These calculated values have been blurred a little, so none is exact

β-Ga2O3 (C2/m), C_O-Zn_Ga complex | approximate HSE06 | energy of the +3/0 transition below the conduction band bottom 1.62 eV
zinc-blende ZnS, vacant S site paired with a missing S atom | approximate HSE06 | +4/+2 transition level relative to the CBM (downward) 2.93 eV
diamond cubic Si (Fd-3m), N substituting for Si paired with the Se-on-Si substitution at nearest-neighbour distance | approximate HSE06 | CBM-referenced depth of ε(+1/0) -0.04 eV
rock-salt MgO, single Al atom replacing Mg directly beside the N-on-O substitution | approximate HSE06 | depth of the +2/+1 level below the CBM 6.21 eV
monoclinic ZrO2, Sr at a site normally held by Zr in the first coordination shell of a single Y atom replacing Zr | approximate HSE06 (remark: the host may rearrange around Sr_Zr–Y_Zr(-1)) | depth of the -1/-3 level below the CBM 3.4 eV
4H-SiC (P63mc), Al_Si-Sc_Si complex | approximate HSE06 | transition level below conduction band (-1/-2) 1.77 eV
monoclinic HfO2, N_O substitution paired with Nb in place of one Hf atom | approximate HSE06 (remark: the host may rearrange around N_O–Nb_Hf(+4)) | ε(+5/+4) measured down from the conduction band edge 4.41 eV
wurtzite BeO (P63mc), substitutional Li on the Be sublattice | approximate HSE06 | distance of the 0/-1 level below the conduction band 8.2 eV